Estimated by a model fitted to DFT

[surrogate HSE06] monoclinic hafnium oxide, complex of F incorporated on the O sublattice and Mn in an interstitial position (F_O–Mn_i): binding energy Eb (F_O^+ + Mn_i^2+ -> (F_O–Mn_i)^3+, isolated defects minus complex) = -0.4 eV
[ML-predicted HSE06] β-gallium oxide, complex of Mo incorporated on the Ga sublattice and Si incorporated on the O sublattice (MoGa–SiO) (remark: shallow levels aren't counted): (2+/+) charge transition level below the CBM = 2.08 eV
[ML-predicted HSE06] low quartz (silica), complex of Ga incorporated on the Si sublattice and Sn incorporated on the Si sublattice (GaSi–SnSi): binding energy Eb (Ga_Si^0 + Sn_Si^0 -> (Ga_Si–Sn_Si)^0, isolated defects minus complex) = 0.15 eV
[estimated HSE06] GaN (gallium nitride), H_i diffusion, 1- charge state: migration barrier = 1.71 eV
[surrogate HSE06] ZnSe (zinc selenide), complex of As incorporated on the Zn sublattice and S incorporated on the Se sublattice (AsZn–SSe): binding energy Eb (As_Zn^0 + S_Se^0 -> (As_Zn–S_Se)^0, isolated defects minus complex) = 0.36 eV
[ML-predicted HSE06] HfSiO4 (hafnium silicate) (space group I4_1/amd, No. 141), complex of Ag incorporated on the Hf sublattice and B incorporated on the Si sublattice (AgHf–BSi) (remark: shallow levels aren't counted): (0/-) charge transition level above the VBM = 0.85 eV
[surrogate HSE06] GaAs (gallium arsenide), complex of F incorporated on the As sublattice and N incorporated on the As sublattice (FAs–NAs): binding energy Eb (F_As^+ + N_As^0 -> (F_As–N_As)^+, isolated defects minus complex) = 0.42 eV
[estimated HSE06] BN (boron nitride) (space group F-43m, No. 216), complex of Mo incorporated on the B sublattice and Ni in an interstitial position (Mo_B–Ni_i): binding energy Eb (Mo_B^- + Ni_i^- -> (Mo_B–Ni_i)^2-, isolated defects minus complex) = 2.12 eV
[surrogate HSE06] 3C-silicon carbide, vacancy-mediated Na diffusion on the C sublattice, 1+ charge state: migration barrier = 4.86 eV
[ML-estimated r²SCAN] AlAs (aluminum arsenide), Ge_i diffusion, 2+ charge state: migration barrier = 1.23 eV
[ML-estimated HSE06] InP (indium phosphide), complex of Cu in an interstitial position and Ni in an interstitial position (Cu_i–Ni_i): binding energy Eb (Cu_i^+ + Ni_i^0 -> (Cu_i–Ni_i)^+, isolated defects minus complex) = 0.2 eV
[estimated r²SCAN] TiC (space group Fm-3m), Be migration by the vacancy mechanism, rock-salt, on C's site, paired with a vacancy of C: migration barrier = 4.15 eV
[ML-predicted HSE06] AlN (aluminum nitride), complex of Li incorporated on the Al sublattice and Fe in an interstitial position (Li_Al–Fe_i) (remark: shallow levels aren't counted): (+/0) charge transition level above the VBM = 1.38 eV
[estimated HSE06] Si (silicon), complex of Cu in an interstitial position and N in an interstitial position (Cu_i–N_i): binding energy Eb (Cu_i^+ + N_i^0 -> (Cu_i–N_i)^+, isolated defects minus complex) = 0.76 eV
[ML-estimated HSE06] CdTe (space group F-43m), Sr migration by the interstitial mechanism, zinc-blende, charge +2: migration barrier = 1.05 eV
[surrogate HSE06] monoclinic ZrO2 (space group P21/c), Ga on Zr's site next to S on O's site (remark: shallow levels aren't counted): (3+/+) charge transition level above the VBM = 1.94 eV